Formula & Space group & System & Theory & Remark & Result \\
\hline
Y3Ge3In & Cmcm & (130) surface plane & an ML model of the study of adsorption in HSE06+D4 (starting from r²SCAN+rVV10's structures) & - & ΔE_S* (HSE06+D4) -2.41 eV \\
wolframite InNbO4 & - & Cl_O defect, in the growth that favours it most & ML-r²SCAN with HSE06 band edges & further charges may be stable & ΔH_f (E_F = E_VBM + E_g/2) 1.02 eV \\
silver containing dissolved gallium at 600 kelvin & - & - & ML-r2SCAN meta-GGA & - & grain-boundary segregation free energy ΔG_seg -0.19 eV \\
PdS2 monolayer on a HfTe2 electrode & - & - & ML-r²SCAN+rVV10 with HSE06 band edges & this method failed a lab check & electron injection barrier 0.87 eV \\